We used a machine-learned model to estimate what the named method would give for every value below; these are not calculations or measurements. Some random noise has been added.

For the Na-on-Ge substitution adjacent to H on the Si sublattice in SiGe, ordered as zinc blende (the real alloy is random), we find the estimated HSE06 complex binding energy (sum of the two neutral formation energies minus that of the neutral pair) to be 2.7 eV.
In the estimated r2SCAN+rVV10 description of Cd(0001) on B-ended Ta2B(001) (CuAl2 structure) with O at 0.54 monolayer coverage where the two meet (remark: this method has passed no lab check, and failed one on pairs that react), the work of separation (relaxed, with the impurity staying on whichever surface gives the lower energy) is 0.9 J/m².
Property: interstitial binding energy (relative to the existing neutral cluster and a distant neutral interstitial, positive if bound); system: a single Zn interstitial trapped by the vacancy-centred As3V cluster in silicon; estimated HSE06 value: 4.40 eV.
For a system consisting of the first-neighbour pair formed by the V_O defect and the Ta-on-Sn substitution in SnO, the estimated HSE06 defect-pair binding energy (all species neutral, positive for attraction) is about -0.1 eV.
Note on Co occupying one Si site directly beside F occupying one Si site in SiGe: neutral-pair binding energy (positive when the pair is more stable than its separate neutral parts) with estimated HSE06 is about 1.5 eV.
The value we adopt for the estimated r2SCAN minimum segregation energy (interface minus semiconductor interior, at the most favourable site) of Al substituting for Si located at the SiGe(110)/V3Si (A15) boundary (remark: an idealized interface) is about -0.3 eV.
For the defect in silicon made by adding Cl at an interstitial site to a vacancy with one Mg on neighbouring lattice sites (remark: all defects neutral), the stepwise interstitial binding energy expected from estimated HSE06 is about 3.5 eV.
The estimated r2SCAN functional places the separation energy per unit area (after relaxation, impurity kept on the side that minimizes the energy) for Tl(0001) on B-ended TaB2(0001) (aluminium diboride structure) with H at a coverage of 1.14 ML trapped beneath the film (remark: not checked against measurements) at 0.1 J/m².
The pair binding energy (energy of the isolated neutral defects minus that of the neutral pair) that estimated HSE06 assigns to substitutional Pt on the Zn site next to interstitial Cl in zinc-blende ZnTe is 2.3 eV.
Within estimated r2SCAN, the relaxed separation work for the Ga(010)/MgF2(110) (rutile structure) interface with Ti at 12.6 atoms per nm² (remark: not checked against measurements) comes to about 0.7 J/m².
For the Co_i defect at the buried interface of Fe3Si-covered Si(111) (remark: an idealized interface), the interfacial segregation energy at the estimated r2SCAN level of theory is about -2.97 eV.
The estimated HSE06 result for the binding energy (drop in energy from two distant neutral defects to one neutral pair) of the first-neighbour pair formed by the Si_Ga substitutional defect and the Ta-on-Ga substitution in GaP (F-43m) is about 0.4 eV.
Next is the nearest-neighbour pair of F at a site normally held by O and Ag on the Ti sublattice in TiO2 (P42/mnm) (remark: all defects neutral), where estimated HSE06 puts the defect-pair binding energy at 3.5 eV.
The estimated HSE06 value of the binding energy (neutral pair relative to its separate neutral parts, positive if bound) for the nearest-neighbour configuration of the Al interstitial and the Si_Ge substitutional defect in Ge is 0.3 eV.
With estimated r2SCAN, the bulk-to-interface transfer energy (dopant energy at the best interface site minus that in the semiconductor) for the La (fcc)/Si(001) heterointerface hosting one Hf atom in an interstitial position (remark: an idealized interface) is about -1.94 eV.
